Formula & Space group & System & Method & Remark & Result \\
\hline
YPd2Zn3 & P6/mmm & - & ML-r2SCAN & - & predicted band gap 0.00 eV \\
SnTe & Pnma & Mn on Sn's site & ML-HSE06 & further charges may be stable & transition level above valence band (0/-1) 0.45 eV \\